28.3In₂O₃·16.7La₂O₃·30.4SnO₂·24.6ZnO glass
functional: ML-r2SCAN+rVV10
remark: a learned potential made the glass
ρ: 6.49 g/cm³

CaTi4N6 (Cmcm)
functional: ML-r2SCAN
estimated VBM–CBM gap: 0.35 eV

Fm-3m RbCl(100) on Pm-3m ZrRu(110)
functional: ML-r2SCAN+rVV10
remark: this method failed a lab check
interfacial work of separation: 0.67 J m⁻²

Ir(111)/CdCN₂(011̄2) interface
functional: ML-r2SCAN+rVV10 with HSE06 band edges
remark: this method failed a lab check
ΦBn: 2.14 eV